Learned estimates of DFT results for known or invented materials (not simulated directly)

K4UNp3O8 (space group P63mc) by ML-HSE06 => predicted band gap 0.96 eV
film of Zn0.6Ho0.4O1.2 on ML WSe2 by ML-r²SCAN with hybrid band edges (remark: a learned potential made the glass; this method failed a lab check; 4f levels left out) => electron barrier 0.99 eV
ZnGaNTe (space group R3m) by ML-HSE06 => energy of formation -0.27 eV per atom
RbBe2P3O10 (space group C2/c), (111) face, from the bulk band edges by ML-r2SCAN => ionization potential 7.74 eV
BaSrZn2O2Se2 (space group P3m1), Al atom occupying a Zn lattice site, in the growth that favours it most by ML-r²SCAN with HSE06 band edges (remark: further charges may be stable) => formation energy with Fermi level in mid gap 2.08 eV
monolayer α-In2Se3 (tetrahedral In down) on As(01-12) by ML-r²SCAN+rVV10 with HSE06 band edges (remark: this method failed a lab check) => electron barrier 0.53 eV
Zr2ZnN (space group P63/mmc), (10-10) face by ML-r2SCAN => surface energy 1.47 J/m²
LiNbO3 (space group R-3), vacant O site by ML-HSE06 (remark: further charges may be stable) => transition level above valence band (0/-1) 4.54 eV
Sr2TiNi2Pd3S9 (space group I-4) by ML-r2SCAN => bulk modulus 57 GPa
monoclinic CsLiSO4, Cs on the S site by ML-r²SCAN with HSE06 band edges (remark: further charges may be stable) => transition level above valence band (+1/0) 2.39 eV
film of Lu0.7Zr0.3O1.65 on SiGe by ML-r²SCAN with hybrid band edges (remark: a learned potential made the glass; this method failed a lab check) => electron barrier 2.16 eV
La2Y2Ru (space group C2/m) by ML-r2SCAN => plasma frequency 2.20 eV